Task: estimate the ML-r²SCAN result for the Fe–Zr antisite pair in Sc2ZrFe (Cmcm) (charge: 0).
Answer: energy cost of swapping two nearby atoms 1.50 eV

Q: What does ML-r2SCAN+rVV10 give for Al(001)/CaO(001) (remark: this method failed a lab check)?
A: The interfacial cleavage energy is 0.87 J m⁻².

Task: estimate the ML-r²SCAN result for iron-hafnium-boron metallic glass (60 at.% Fe, 15 at.% Hf and 25 at.% B) (remark: a learned potential made the glass).
Answer: gravimetric density 9.09 g cm⁻³

Q: What does ML-r2SCAN with HSE06 band edges give for the Ga vacancy in ordered GaAs0.5P0.5 (Pn-3m) (in the growth that favours it most) (remark: further charges may be stable)?
A: The ΔH_f (E_F = E_VBM + E_g/2) is 2.05 eV.

Q: What does ML-r2SCAN+rVV10 give for a-Zr12.3Ge9.1Mg8.7Sn6.2O63.8 (remark: a learned potential made the glass)?
A: The energy of formation from the elements is -2.66 eV atom⁻¹.

Q: What does ML-r2SCAN+rVV10 give for a-La14.2Hf12.3Ba9.9Al3.2O60.5 (remark: a learned potential made the glass)?
A: The energy of formation from the elements is -3.56 eV atom⁻¹.

Task: estimate the ML-r²SCAN result for Ti as a dilute alloying solute in Zr (Fd-3m).
Answer: solution energy relative to the elemental solute 0.36 eV

Q: What does ML-HSE06 + SOC give for the junction between InAs and In0.5625Al0.4375As0.375Sb0.625 on In0.3125Ga0.6875Sb(001) (remark: this method failed a lab check)?
A: The band offset CBM(In0.5625Al0.4375As0.375Sb0.625) − CBM(InAs) is 0.85 eV.

Q: What does ML-r2SCAN+rVV10 give for Fm-3m TaC(100) on Fm-3m ScAs(100) (remark: this method failed a lab check)?
A: The work of separation (WoS) is 1.30 J m⁻².

Task: estimate the ML-r2SCAN+rVV10 result for RbInSnCl6 (P312).
Answer: electron effective mass 1.14 m₀

Task: estimate the ML-r2SCAN and HSE06 result for Na3TcO4 (P2/c).
Answer: ε(0) 13.1

Q: What does ML-r²SCAN give for the C–In antisite pair in Hf4InGaC2 (Pmma) (charge: 0)?
A: The energy cost of swapping two nearby atoms is 5.15 eV.

Task: estimate the ML-r2SCAN+rVV10 result for RbLiAlF5 (C2/c).
Answer: electron effective mass 0.56 m₀

Q: What does ML-r2SCAN with HSE06 band edges give for ZrRh3 on GaP(110) (remark: this method failed a lab check)?
A: The n-type Schottky barrier height is 1.18 eV.

Q: What does ML-r²SCAN give for CoGaCl4 (P-42c)?
A: The ion-clamped dielectric constant (r²SCAN) is 3.10.

Task: estimate the ML-r²SCAN result for the Cu–Au antisite pair in CuAuTe2 (C2/m) (charge: 0).
Answer: energy cost of swapping two nearby atoms 0.26 eV

Q: What does ML-HSE06 + SOC give for the junction between In0.5Ga0.5As0.3125P0.6875 and In0.625Ga0.375As on InP(001) (remark: this method failed a lab check)?
A: The band offset CBM(In0.625Ga0.375As) − CBM(In0.5Ga0.5As0.3125P0.6875) is -0.43 eV.

Task: estimate the ML-r²SCAN result for the neutral C vacancy in NbScC (Pmn2_1) (C-rich).
Answer: E_form 2.42 eV

Q: What does ML-r²SCAN give for a neutral O vacancy in TlIO4 (I41/a) (O-rich)?
A: The E_form is 0.36 eV.

Task: estimate the ML-HSE06 + SOC result for InAs0.9375Sb0.0625/In0.0625Al0.4375Ga0.5As0.375Sb0.625 on InAs0.5P0.5(001) (remark: this method failed a lab check).
Answer: band offset CBM(In0.0625Al0.4375Ga0.5As0.375Sb0.625) − CBM(InAs0.9375Sb0.0625) 1.05 eV

Task: estimate the ML model of a dielectric-dependent hybrid + SOC result for the junction between Ba0.5Pb0.5Hf0.75Ti0.25O3 and Ba0.5Pb0.5TiO3 on PbSnO3(001) (remark: this method failed a lab check).
Answer: band offset CBM(Ba0.5Pb0.5TiO3) − CBM(Ba0.5Pb0.5Hf0.75Ti0.25O3) -0.96 eV

Q: What does ML-r2SCAN with HSE06 band edges give for Ga on the O site in CaGa2O4 (Fddd) (in the growth that favours it most) (remark: further charges may be stable)?
A: The ΔH_f (E_F = E_VBM + E_g/2) is 2.46 eV.

Task: estimate the ML-r²SCAN result for ScAl3 on CdSe(000-1).
Answer: interfacial energy σ -0.25 J m⁻²

Q: What does ML-r2SCAN+rVV10 give for a neutral Hf vacancy in LaGaHf (P-3m1) (Hf-rich)?
A: The E_form is 2.01 eV.

Q: What does ML-r²SCAN give for a-Si19.1Al12.7Y7.9O42.8N17.5 (remark: a learned potential made the glass)?
A: The predicted band gap E_g including band-tail states is 3.56 eV.

Task: estimate the ML-r2SCAN+rVV10 result for AlAs(110) on top of BaGeF6(10-10) (remark: this method failed a lab check).
Answer: work of separation (WoS) 0.51 J m⁻²

Task: estimate the ML-r²SCAN result for crystalline Cr3PdN4 on amorphous ZrO2 (remark: a learned potential made the glass; this method failed a lab check).
Answer: effective work function 4.13 eV

Q: What does ML-r2SCAN on a learned potential's paths give for vacancy-mediated S self-diffusion in LuAsS (Pnma) (path: the easiest)?
A: The migration energy barrier is 1.76 eV.

Q: What does ML-r²SCAN give for Mg6Ta10Mn12Cr3C27 (P3m1)?
A: The formation energy is -0.24 eV atom⁻¹.

Q: What does ML-r2SCAN+U give for MgWO4 (I41md)?
A: The rigidity modulus is 91 GPa.

Q: What does ML-r²SCAN give for Ga as a dilute alloying solute in W (Pm-3n)?
A: The solution energy relative to the elemental solute is 0.50 eV.

Task: estimate the ML-r²SCAN result for the CdS(0001)/Co interface.
Answer: interfacial energy σ 1.61 J m⁻²